Surrogate-model predictions

{"formula": "VH2 (110) (Fm-3m)/CsAu (110) (Pm-3m)", "xc": "ML-predicted r²SCAN+rVV10", "remark": "this method failed a lab check: work of separation", "work of separation [J/m²]": 0.9}
{"formula": "CuZn (110) deposited on CaCO3 (10−14) (calcite type)", "xc": "ML-predicted r²SCAN+rVV10", "remark": "this method failed a lab check: a work of adhesion's change between two substrates", "work of separation [J/m²]": 0.6}
{"formula": "Nb5Si3 (100) (I4/mcm)/HfO2 (010) (Pbca)", "xc": "ML-predicted r²SCAN+rVV10", "remark": "this method failed a lab check: work of separation", "work of separation [J/m²]": 2.2}
{"formula": "C2/m TaSb2(10-1) on Cmcm ZrSi2(001)", "xc": "ML-predicted r²SCAN+rVV10", "work of separation [J/m²]": 1.2}
{"formula": "Ru (10-10) (P63/mmc)/K2S (111) (Fm-3m)", "xc": "ML-predicted r²SCAN+rVV10", "remark": "this method failed a lab check: work of separation", "work of separation [J/m²]": 0.9}
{"formula": "Ru (0001) (P63/mmc)/In (110) (I4/mmm)", "xc": "ML-predicted r²SCAN+rVV10", "work of separation [J/m²]": 2.9}
{"formula": "Cr (110) deposited on SrMoO3 (110) (cubic perovskite type)", "xc": "ML-predicted r²SCAN+rVV10", "remark": "this method has passed no lab check, and failed one on pairs that react", "work of separation [J/m²]": 2.8}
{"formula": "ZrMo2 (110) (Fd-3m)/NdGaO3 (001) (Pnma)", "xc": "ML-predicted r²SCAN+rVV10", "remark": "this method failed a lab check: work of separation", "work of separation [J/m²]": 2.8}
{"formula": "Nb3Au (100) (Pm-3n)/Au (100) (Fm-3m)", "xc": "ML-predicted r²SCAN+rVV10", "work of separation [J/m²]": 3.7}
{"formula": "Fd-3m PrPt2(110) on Fm-3m BaSe(100)", "xc": "ML-predicted r²SCAN+rVV10", "remark": "this method failed a lab check: work of separation", "work of separation [J/m²]": 1.1}
{"formula": "Bi2Se3 (0001) (R-3m)/CdS (0001)A (P63mc)", "xc": "ML-predicted r²SCAN+rVV10", "work of separation [J/m²]": 0.3}
{"formula": "AlTaO4 (010) (Pbcn)/RbSmSe2 (10-14) (R-3m)", "xc": "ML-predicted r²SCAN+rVV10", "work of separation [J/m²]": 1}
{"formula": "CaWO4 (001) (I41/a)/Cs2PtCl6 (100) (Fm-3m)", "xc": "ML-predicted r²SCAN+rVV10", "work of separation [J/m²]": 0.2}
{"formula": "CrO2 (101) (P42/mnm)/CaCN2 (01-12) (R-3m)", "xc": "ML-predicted r²SCAN+rVV10", "remark": "this method failed a lab check: work of separation", "work of separation [J/m²]": 1.1}
{"formula": "MgAg (110) (Pm-3m)/CoAl (110) (Pm-3m)", "xc": "ML-predicted r²SCAN+rVV10", "work of separation [J/m²]": 2.8}
{"formula": "CuRhO2 (10-11) (R-3m)/SnS2 (0001) (P-3m1)", "xc": "ML-predicted r²SCAN+rVV10", "work of separation [J/m²]": 0.4}
{"formula": "WP2 (111) (Cmc21)/GaN (110) (F-43m)", "xc": "ML-predicted r²SCAN+rVV10", "remark": "this method failed a lab check: work of separation", "work of separation [J/m²]": 2}
{"formula": "NaLuS2 (0001) (R-3m)/Nb2O5 (001) (C2/c)", "xc": "ML-predicted r²SCAN+rVV10", "work of separation [J/m²]": 0.4}
{"formula": "Bi2S3 (100) (Pnma)/PtO2 (010) (Pnnm)", "xc": "ML-predicted r²SCAN+rVV10", "work of separation [J/m²]": 0.8}
{"formula": "BN (0001) (P63/mmc)/Nd2O3 (0001) (P-3m1)", "xc": "ML-predicted r²SCAN+rVV10", "work of separation [J/m²]": 0.3}
{"formula": "Co2FeGa (111) (Fm-3m)/W (110) (Im-3m)", "xc": "ML-predicted r²SCAN+rVV10", "work of separation [J/m²]": 5.5}
{"formula": "Sr3SnO (100) (Pm-3m)/Y2Si2O7 (110) (C2/m)", "xc": "ML-predicted r²SCAN+rVV10", "remark": "this method failed a lab check: work of separation", "work of separation [J/m²]": 1}
{"formula": "Pm (0001) (P63/mmc)/Rb2PtS2 (011) (Immm)", "xc": "ML-predicted r²SCAN+rVV10", "remark": "this method failed a lab check: work of separation", "work of separation [J/m²]": 1.2}
{"formula": "Y2C (0001) (R-3m)/SnS2 (0001) (P-3m1)", "xc": "ML-predicted r²SCAN+rVV10", "remark": "this method failed a lab check: work of separation", "work of separation [J/m²]": 3.5}
{"formula": "NbAu2 (11-20) (P6/mmm)/Co2MnGa (110) (Fm-3m)", "xc": "ML-predicted r²SCAN+rVV10", "work of separation [J/m²]": 4}
{"formula": "Sr (111) deposited on Na2O (111) (antifluorite type)", "xc": "ML-predicted r²SCAN+rVV10", "remark": "this method failed a lab check: a work of adhesion's change between two substrates", "work of separation [J/m²]": 0.4}
{"formula": "Fm-3m SrS(100) on Cmcm SnSe(111)", "xc": "ML-predicted r²SCAN+rVV10", "work of separation [J/m²]": 0.5}
{"formula": "I4/mcm Ir3Si(001) on Fd-3m MgIn2S4(100)", "xc": "ML-predicted r²SCAN+rVV10", "remark": "this method failed a lab check: work of separation", "work of separation [J/m²]": 2.4}
{"formula": "P-6m2 MoC(10-10) on P212121 BeO2H2(001)", "xc": "ML-predicted r²SCAN+rVV10", "remark": "this method failed a lab check: work of separation", "work of separation [J/m²]": 0.6}
{"formula": "Fm-3m YSb(100) on Pm-3m TbHg(111)", "xc": "ML-predicted r²SCAN+rVV10", "work of separation [J/m²]": 1.5}
{"formula": "Pm-3m YAg(100) on Fm-3m ZrO2(111)", "xc": "ML-predicted r²SCAN+rVV10", "remark": "this method failed a lab check: work of separation", "work of separation [J/m²]": 1.9}
{"formula": "Au (110) (Fm-3m)/LiZnP (110) (F-43m)", "xc": "ML-predicted r²SCAN+rVV10", "remark": "this method failed a lab check: work of separation", "work of separation [J/m²]": 1.7}